Formula & Space group & System & Method & Remark & Result \\
\hline
In₀.₃₁₂₅Ga₀.₆₈₇₅As₀.₇₅Sb₀.₂₅/Al₀.₇₅Ga₀.₂₅As₀.₂₅Sb₀.₇₅ heterostructure, coherently strained to (001)-oriented GaSb & - & - & ML-HSE06 + SOC & this method failed a lab check & barrier height for holes going from In₀.₃₁₂₅Ga₀.₆₈₇₅As₀.₇₅Sb₀.₂₅ to Al₀.₇₅Ga₀.₂₅As₀.₂₅Sb₀.₇₅ 0.2 eV \\
amorphous As27S65Te8 & - & - & ML-HSE06 & a learned potential made the glass & predicted band gap (tail states excluded) 2.4 eV \\
β-Al₀.₂₅Ga₁.₇₅O₃/β-Al₀.₇₅In₀.₅Ga₀.₇₅O₃ heterostructure, coherently strained to (−201)-oriented β-Al₀.₇₅Ga₁.₂₅O₃ & - & - & an ML model of a dielectric-dependent hybrid + SOC & this method failed a lab check & barrier height for holes going from β-Al₀.₂₅Ga₁.₇₅O₃ to β-Al₀.₇₅In₀.₅Ga₀.₇₅O₃ -0.4 eV \\
bilayer of CuBr(OH) & - & - & ML-r²SCAN+rVV10 & this method failed a lab check & work of separation 0.39 J m-2 \\
Ta(110) on YVO₄(100) & - & - & ML-r²SCAN+rVV10 with HSE06 band edges & - & electron barrier height 0.4 eV \\
ZrVGa & I4mm & - & ML-r2SCAN & - & ΔEf -0.4 eV atom⁻¹ \\
GaOPS₃ & P1 & - & ML-HSE06 & - & predicted band-gap energy 4.1 eV \\
BeNaP & P6₃/mmc & P vacancy defect (Vac_{P}) & ML-r²SCAN with HSE06 band edges & further charges may be stable & charge-state transition level (0/-) referenced to the VBM 2.1 eV \\
Nb6C5 on ZnSe(001) & - & - & ML-r2SCAN & - & interfacial energy σ 0.9 J m-2 \\
C & Fd-3m & interstitial H & ML-r²SCAN with HSE06 band edges & further charges may be stable & charge-state transition level (+/0) referenced to the VBM 1.5 eV \\
amorphous Si₃₇Se₃₀Te₃₃ & - & - & ML-r²SCAN+rVV10 & a learned potential made the glass & formation energy E_f -0.2 eV atom⁻¹ \\
amorphous As₂₂Ge₂₃S₅₅ & - & - & ML-r²SCAN+D3 & a learned potential made the glass & predicted band gap (tail states excluded) 2.0 eV \\
CdHg₂S₄Tl₂ & P2₁ & temperature: 300 & ML-r²SCAN+rVV10 & - & isotropic average of the lattice thermal conductivity tensor at 300 K without isotopic disorder (phonon Boltzmann equation, r2SCAN meta-GGA) 0.4 W/(m·K) \\
Cl₆HfPb & C2/c & - & ML-r²SCAN+rVV10 & - & effective mass of electrons 2.7 m₀ \\
Al₃Rb₃Si₂₀ & Pm-3n & - & ML-r2SCAN & - & predicted band-gap energy 0.7 eV \\
lapieite (CuNiS₃Sb) & - & Co-for-Ni substitution (Co_{Ni}) & ML-r²SCAN with HSE06 band edges & further charges may be stable & charge-state transition level (+/0) referenced to the VBM 0.5 eV \\
monolayer Bi₂Te₃ supported on Sn(100) & - & - & ML-r²SCAN+rVV10 with HSE06 band edges & this method failed a lab check & electron barrier height -0.6 eV \\
AgInMg₂S₄ & I-42m & - & ML-r²SCAN+rVV10 & - & rigidity modulus 17 GPa \\
Os(0001) on TiAl-terminated Ti₃AlN(001) & - & - & ML-r²SCAN+rVV10 & this method failed a lab check & work of separation 4.7 J m-2 \\
amorphous Co57Al43 oxide & - & - & ML-r²SCAN+rVV10 & a learned potential made the glass & gravimetric density 4.5 g cm⁻³ \\
Ti4Au5C3 & Pmmn & - & ML-r2SCAN & - & rigidity modulus 70 GPa \\
hexagonal YB₂(11-20)/cubic SrTiO₃(110) stack & - & - & ML-r²SCAN+rVV10 with HSE06 band edges & this method failed a lab check & electron barrier height 0.1 eV \\
BaCu₂S₃Sr(001) surface & Pnma & from the bulk band edges & ML-HSE06 & - & ionization energy 3.8 eV \\
Ge₂K₂O₇Sn₂(02-21) surface & P-3m1 & from the bulk band edges & ML-HSE06 & - & ionization energy 5.3 eV \\